Approximate values from a learned model for known or invented materials (not simulated directly)

K₃H(CO₃) in No. 167, Si atom occupying a H lattice site by ML-r²SCAN with HSE06 band edges (remark: further charges may be stable) → (1-/0) defect level above the top of the valence band 3.69 eV
antimony oxysulfide (Sb₂OS₂) in No. 2, C atom occupying a S lattice site by ML-r²SCAN+rVV10 with HSE06 band edges (remark: further charges may be stable) → (1-/0) defect level above the top of the valence band 0.85 eV
Mg2ZnO3 in Cmc21, Li on Zn's site by ML-r²SCAN with HSE06 band edges (remark: further charges may be stable) → (1-/0) defect level above the top of the valence band 1.54 eV
magnesium fluoride (MgF₂) in No. 136, interstitial Cu atom by ML-r²SCAN with HSE06 band edges (remark: further charges may be stable) → (1-/0) defect level above the top of the valence band 8.28 eV
SrTeO3 in P21/m, O vacancy by ML-DD-RSH-CAM (remark: further charges may be stable) → (1-/0) defect level above the top of the valence band 4.42 eV
AlTaO4 in C2/m, W on Ta's site by ML-r²SCAN with HSE06 band edges (remark: further charges may be stable) → (1-/0) defect level above the top of the valence band 5.41 eV
HgZn₃Te₄ in No. 31, Li atom occupying a Zn lattice site by ML-DFT-HSE06 (remark: further charges may be stable) → (1-/0) defect level above the top of the valence band 0.04 eV
Mn₂O(SO₄) in No. 114, Ti atom occupying a Mn lattice site by ML-r²SCAN with HSE06 band edges (remark: further charges may be stable) → (1-/0) defect level above the top of the valence band 3.91 eV
Sr₂ZnTe₂S in No. 36, S-site vacancy by ML-DD-RSH-CAM (remark: further charges may be stable) → (1-/0) defect level above the top of the valence band 2.63 eV
Mg2GeO4 in Pnma, Al on Ge's site by ML-r²SCAN with HSE06 band edges (remark: further charges may be stable) → (1-/0) defect level above the top of the valence band 2.00 eV
Ba2SnO4 in Pbam, Li on Ba's site by ML-DD-RSH-CAM (remark: further charges may be stable) → (1-/0) defect level above the top of the valence band 1.92 eV
kesterite Cu₂BeSnSe₄, F atom occupying a Se lattice site by ML-DD-RSH-CAM (remark: further charges may be stable) → (1-/0) defect level above the top of the valence band 0.92 eV
Ta₉VO₂₅ in No. 82, Ce atom occupying a vanadium lattice site by ML-r²SCAN with HSE06 band edges (remark: further charges may be stable) → (1-/0) defect level above the top of the valence band 1.18 eV
C8H4F3P in P21/c, P vacancy by ML-r²SCAN+rVV10 with HSE06 band edges (remark: further charges may be stable) → (1-/0) defect level above the top of the valence band 3.43 eV
BaSc₂Se₄ in No. 70, Sc-on-Se antisite defect by ML-DD-RSH-CAM (remark: further charges may be stable) → (1-/0) defect level above the top of the valence band 2.62 eV
Al2PAs in I-42d, P on Al's site by ML-r²SCAN+rVV10 with HSE06 band edges (remark: further charges may be stable) → (1-/0) defect level above the top of the valence band 2.03 eV
GeZrO₃ in No. 221, Fe atom occupying a Zr lattice site by ML-DFT-HSE06 (remark: further charges may be stable) → (1-/0) defect level above the top of the valence band 0.18 eV
indium tantalate (InTaO₄) in No. 13, W atom occupying a Ta lattice site by ML-DFT-HSE06 (remark: further charges may be stable) → (1-/0) defect level above the top of the valence band 4.57 eV
HgGa₄Sb₄Te in No. 160, N atom occupying a Te lattice site by ML-r²SCAN+rVV10 with HSE06 band edges (remark: further charges may be stable) → (1-/0) defect level above the top of the valence band 0.00 eV
SnGeTe2 in Pnma, Ge vacancy by ML-DFT-HSE06 (remark: further charges may be stable) → (1-/0) defect level above the top of the valence band 0.03 eV
monoclinic indium niobate, Ti atom occupying a Nb lattice site by ML-DFT-HSE06 (remark: further charges may be stable) → (1-/0) defect level above the top of the valence band 1.11 eV
Sr₂VN₃ in No. 64, N interstitial by ML-r²SCAN with HSE06 band edges (remark: further charges may be stable) → (1-/0) defect level above the top of the valence band 1.74 eV
trirutile-type magnesium bismuthate, vanadium atom occupying a Bi lattice site by ML-DFT-HSE06 (remark: further charges may be stable) → (1-/0) defect level above the top of the valence band 1.27 eV
AgZn₂AlTe₄ in No. 121, Sb atom occupying a Te lattice site by ML-r²SCAN+rVV10 with HSE06 band edges (remark: further charges may be stable) → (1-/0) defect level above the top of the valence band 0.53 eV
BaAgSeF in P4/nmm, N on Se's site by ML-r²SCAN with HSE06 band edges (remark: further charges may be stable) → (1-/0) defect level above the top of the valence band 1.21 eV
beryllium silicon nitride (BeSiN₂) in No. 33, N interstitial by ML-DFT-HSE06 (remark: further charges may be stable) → (1-/0) defect level above the top of the valence band 3.36 eV
ZrSnS3 in Pnma, N on S's site by ML-DFT-HSE06 (remark: further charges may be stable) → (1-/0) defect level above the top of the valence band 0.04 eV
zinc monoantimonide (ZnSb) in No. 61, Sn atom occupying a Sb lattice site by ML-DFT-HSE06 (remark: further charges may be stable) → (1-/0) defect level above the top of the valence band 0.00 eV
Ag₃SbS₄ in No. 121, P atom occupying a S lattice site by ML-DFT-HSE06 (remark: further charges may be stable) → (1-/0) defect level above the top of the valence band 0.82 eV
ZnAu₂F₈ in No. 14, S atom occupying a F lattice site by ML-r²SCAN with HSE06 band edges (remark: further charges may be stable) → (1-/0) defect level above the top of the valence band 3.36 eV
AlSi2P in R3m, P on Al's site by ML-r²SCAN with HSE06 band edges (remark: further charges may be stable) → (1-/0) defect level above the top of the valence band 1.66 eV
olivine-type Ca₂SiSe₄, B atom occupying a Si lattice site by ML-DD-RSH-CAM (remark: further charges may be stable) → (1-/0) defect level above the top of the valence band 1.29 eV